# Neural-network predictions for possibly hypothetical materials (not first-principles results)

ML-DFT (r2SCAN) run on tetragonal AgZn2DyO4 (I-42m, tetragonal) finished: highest e31,f under substrate clamping = 0.83 C/m2
ML-r²SCAN+U and HSE06 run on monoclinic SnSb3Se9 (Cc, monoclinic) finished: highest e31,f under substrate clamping = 0.213 C/m2
ML-DFT (r2SCAN) run on trigonal BaSbAsO6 (P312, trigonal) finished: highest e31,f under substrate clamping = 0.353 C/m2
ML-r²SCAN+rVV10 and r²SCAN run on triclinic ZnAl2Te3S (P1, triclinic) finished: highest e31,f under substrate clamping = 0.102 C/m2
ML-r²SCAN+rVV10 and r²SCAN run on tetragonal RbZn2InTe4 (I-42m, tetragonal) finished: highest e31,f under substrate clamping = 0.077 C/m2
ML-r²SCAN+rVV10 and r²SCAN run on Cu2CaGeSe4 (I-42m) finished: highest e31,f under substrate clamping = 0.67 C/m2
ML-r²SCAN+rVV10 and r²SCAN run on orthorhombic Cs2Cu2SeS (Amm2, orthorhombic) finished: highest e31,f under substrate clamping = 0.094 C/m2
ML-r²SCAN+rVV10 and r²SCAN run on rhombohedral Mg2TeO (R3m, rhombohedral) finished: highest e31,f under substrate clamping = 0.50 C/m2